Values estimated by a neural network for real and hypothetical materials

Within ML-r2SCAN meta-GGA, Nb₁₂Si₄Ge₈Ru₃Rh₉ in P6₃/mmc is found to have a ΔHf of -0.67 eV atom⁻¹. the Al₀.₇₅Ga₀.₂₅As₀.₈₇₅Sb₀.₁₂₅/gallium arsenide interface (substrate: AlAs₀.₈₇₅Sb₀.₁₂₅(001)) was studied in ML-HSE06+SOC (remark: this method failed a lab check), where its valence band offset ΔEv (positive if lower in the second layer) equals -0.29 eV. Mg₂Y₂O₅ deposited on 1L molybdenum disulfide was studied in ML-r2SCAN with hybrid band edges (remark: a learned potential made the glass; this method failed a lab check), where its conduction band offset ΔEc (positive if lower in the semiconductor) equals 3.30 eV. Al₇AuLa₂ in P4mm was studied in ML-r2SCAN meta-GGA, where its bulk modulus B equals 81 GPa. Within ML-r2SCAN+D3, amorphous As33Se67 (remark: a learned potential made the glass) is found to have an E_form of 0.00 eV atom⁻¹. EuRaMn2O6 in P21/m was studied in ML-r2SCAN meta-GGA, where its predicted band-gap energy equals 0.00 eV. The (100) face of ordered Li₆Al₁.₅In₀.₅Sb₀.₇₅As₀.₂₅ in P4̄2m was studied in ML-r2SCAN meta-GGA, where its WF equals 3.32 eV. a silver metasilicate (010) (P2₁2₁2₁)/Ba₂ZnAs₂(110) (Ibam) heterostructure, coincidence cell 2 was studied in ML-r2SCAN+rVV10 with HSE06 band edges, where its valence band offset ΔEv (positive if lower in the substrate) equals -1.57 eV. Within ML-r2SCAN meta-GGA, the (110) surface of PoTe5 in Cmcm is found to have an E_surf of 0.12 J/m^2. Within ML-r2SCAN meta-GGA, PbNb₃Ge₂ in P6/mmm is found to have a ΔHf of -0.19 eV atom⁻¹. Within ML-r2SCAN meta-GGA, SnCo₃B in Pm3̄m is found to have a bulk modulus B of 189 GPa. The (001) face of NiRaO₃ in P2/m (from the bulk band edges) was studied in ML-HSE06 hybrid DFT, where its IP equals 5.25 eV. amorphous Si81Sc19 oxynitride with 16% N was studied in ML-HSE06 hybrid DFT (remark: a learned potential made the glass), where its predicted Eg (with band tails) equals 4.66 eV. The point defect P(S) in Ba₃SiS₅ in Pnma was studied in an ML model of the study of a defect (r2SCAN+rVV10, against HSE06's band edges) (remark: further charges may be stable), where its defect formation energy (DFE) with EF at the center of the band gap, under defect-favoring growth conditions equals 0.92 eV. The point defect Fe(Cd) in ordered Cd₀.₅Zn₀.₅Te in Cm was studied in ML-HSE06 hybrid DFT (remark: further charges may be stable), where its charge-state transition level (+/0) referenced to the VBM equals 0.01 eV. O vacancy in AlGeO3 in P-31m was studied in ML-DD-RSH-CAM (remark: further charges may be stable), where its charge-state transition level (0/-) referenced to the VBM equals 6.07 eV. Within ML-r2SCAN meta-GGA, AuRbGe₂Cl₆ in P1 is found to have a ΔHf of -1.15 eV atom⁻¹. ordered Mg₀.₅Zn₀.₅S in Pca2₁ was studied in ML-r2SCANh, where its static dielectric constant equals 7.2. MgAu(100) (Pm3̄m) on nickel(100) (Fm3̄m) was studied in ML-r2SCAN+rVV10 (remark: this method failed a lab check), where its work of interfacial separation equals 3.25 J/m^2. Cu2Sb on Si(001), with segregated Au was studied in ML-r2SCAN with HSE06 band edges (remark: this method failed a lab check), where its electron barrier height equals 0.50 eV. Ti4V5Mo3B8C4 in Amm2 was studied in ML-r2SCAN meta-GGA, where its bulk modulus B equals 283 GPa. the lanthanum(111) (Fm3̄m)/InGaO₃(0001) (P6₃/mmc) interface was studied in ML-r2SCAN+rVV10 with HSE06 band edges (remark: this method failed a lab check), where its electron barrier height equals -0.46 eV. Within ML-r2SCAN meta-GGA, SnLi₂F₆ in P4₂/mnm (remark: without LO-TO splitting) is found to have a highest phonon wavenumber at q = 0 (without LO–TO splitting) of 624 cm⁻¹. Within ML-r2SCAN+U, Ni₁₂Cu₄Zn₃Al₂₄O₂ in C2/m is found to have a bulk modulus B of 140 GPa. AuAgTiZr in P4mm was studied in ML-r2SCAN meta-GGA, where its unscreened plasma frequency equals 3.73 eV. the ditantalum silicide (101) (I4/mcm)/indium oxide (100) (Ia3̄) interface was studied in ML-r2SCAN+rVV10 with HSE06 band edges (remark: this method failed a lab check), where its electron barrier height equals -0.48 eV. Within ML-r2SCAN+rVV10, the (102) face of ordered Ba₀.₇₅Sr₂.₂₅Ta₀.₂₅Nb₀.₇₅ in P2₁/m is found to have a WF of 2.60 eV. Within ML-r2SCAN meta-GGA, W₃IrMo₂TiS in P3̄m1 is found to have a modulus of elasticity in shear of 91 GPa. The (103) face of Co₄Ag₃ in Immm was studied in ML-RPBE, where its ΔE_OH* (RPBE) equals -0.08 eV. MgSrSb₃ in I4mm was studied in ML-r2SCAN meta-GGA, where its unscreened plasma frequency equals 5.51 eV. amorphous Sn84Sb16 oxide was studied in ML-r2SCAN+rVV10 (remark: a learned potential made the glass), where its ρ equals 6.46 g/cm3. Within ML-r2SCAN+rVV10 with HSE06 band edges, Al3Sc(111) on SrO-ended SrTiO3(001) (cubic perovskite structure) is found to have an electron barrier height of 0.16 eV.